compound & space group & method & remark & result \\
\hline
SrBa7C21N4O3 & P-1 & ML-r2SCAN meta-GGA & - & ΔH_f -0.76 eV/atom \\
I-42m Cu2HgGeS4 (001) on Fd-3m Y2Ti2O7 (100) & - & ML-r2SCAN+rVV10 & this method failed a lab check & interfacial work of separation 0.62 J/m² \\
non-crystalline In36Ge31Se33 (at.%) & - & ML-r2SCAN with HSE06's shift & a learned potential made the glass; this method failed a lab check & predicted Tauc-plot optical bandgap 0.35 eV \\
monolayer PtTe2 on Pd(110) & - & ML-r2SCAN+rVV10 & - & energy per unit area to separate the interface into unrelaxed slabs 2.11 J/m² \\